Properties predicted by machine learning for possibly hypothetical materials (not calculations):

compound  functional  Φ_Bn [eV]
Ni(001) on top of fluorite-type PbF₂(111)  ML-r²SCAN+rVV10 with HSE06 band edges  2.37
RuAl(110) on top of rutile-type ZnF₂(110)  ML-r²SCAN+rVV10 with HSE06 band edges  1.46
Pt3Sn(111) on La-ended La2SiO5(010) (X1 oxyorthosilicate structure)  ML-r²SCAN+rVV10 with HSE06 band edges  3.12
Nb(110) on top of scheelite-type SrMoO₄(112)  ML-r²SCAN+rVV10 with HSE06 band edges  0.70
CuZn(110) on SiC(10−10) (4H structure)  ML-r²SCAN+rVV10 with HSE06 band edges  1.78
Na(110) on Na2O(110) (antifluorite structure)  ML-r²SCAN+rVV10 with HSE06 band edges  0.38
Cu(111) on CaWO4(001) (scheelite structure)  ML-r²SCAN+rVV10 with HSE06 band edges  1.21
Pt(001) on Ta3N5(011) (pseudobrookite structure)  ML-r²SCAN+rVV10 with HSE06 band edges  0.59
Na(110) on top of zircon-type YVO₄(100)  ML-r²SCAN+rVV10 with HSE06 band edges  0.09
Al₃Sc(111) on top of scheelite-type BaWO₄(101)  ML-r²SCAN+rVV10 with HSE06 band edges  1.73
Na(110) on ZrO2(110) (polar orthorhombic hafnia structure)  ML-r²SCAN+rVV10 with HSE06 band edges  1.05
CuAu(101) on top of monazite-type LaPO₄(001)  ML-r²SCAN+rVV10 with HSE06 band edges  3.57
V(110) on top of rock salt-type BaO(001)  ML-r²SCAN+rVV10 with HSE06 band edges  -0.12
Ni(111) on La2O3(0001) (A-type sesquioxide structure)  ML-r²SCAN+rVV10 with HSE06 band edges  2.14
W(110) on top of orthorhombic perovskite-type SrSnO₃(001)  ML-r²SCAN+rVV10 with HSE06 band edges  -0.13
Cu3Au(111) on NaTaO3(120) (orthorhombic perovskite structure)  ML-r²SCAN+rVV10 with HSE06 band edges  0.24
Cr(110) on top of Ca-terminated orthorhombic perovskite-type CaSnO₃(010)  ML-r²SCAN+rVV10 with HSE06 band edges  0.13
Re(0001) on LaPO4(010) (monazite structure)  ML-r²SCAN+rVV10 with HSE06 band edges  3.40
Ru(0001) on top of X1 oxyorthosilicate-type La₂SiO₅(1̄01)  ML-r²SCAN+rVV10 with HSE06 band edges  2.82
Al(001) on Ca-ended CaTiO3(010) (orthorhombic perovskite structure)  ML-r²SCAN+rVV10 with HSE06 band edges  0.22
CuZn(110) on top of zircon-type HfSiO₄(101)  ML-r²SCAN+rVV10 with HSE06 band edges  3.51
Ag(001) on SrMoO4(112) (scheelite structure)  ML-r²SCAN+rVV10 with HSE06 band edges  0.98
Bi(0001) on Sr-ended SrSnO3(010) (orthorhombic perovskite structure)  ML-r²SCAN+rVV10 with HSE06 band edges  1.27
Hf(0001) on top of scheelite-type LiYF₄(112)  ML-r²SCAN+rVV10 with HSE06 band edges  3.26
Ag(111) on Si-ended La2SiO5(010) (X1 oxyorthosilicate structure)  ML-r²SCAN+rVV10 with HSE06 band edges  2.43
Ru(0001) on top of olivine-type BeAl₂O₄(101)  ML-r²SCAN+rVV10 with HSE06 band edges  4.71
Sn(100) on top of orthorhombic perovskite-type LaGaO₃(010)  ML-r²SCAN+rVV10 with HSE06 band edges  2.51
Ag(111) on top of Li-terminated γ-LiAlO2-type LiAlO₂(101)  ML-r²SCAN+rVV10 with HSE06 band edges  3.13
Au(001) on top of X1 oxyorthosilicate-type La₂SiO₅(1̄01)  ML-r²SCAN+rVV10 with HSE06 band edges  3.55
Ag(001) on top of X1 oxyorthosilicate-type La₂SiO₅(1̄01)  ML-r²SCAN+rVV10 with HSE06 band edges  2.81
Ir(001) on Li2O(110) (antifluorite structure)  ML-r²SCAN+rVV10 with HSE06 band edges  3.75
Al(001) on LiYF4(112) (scheelite structure)  ML-r²SCAN+rVV10 with HSE06 band edges  3.46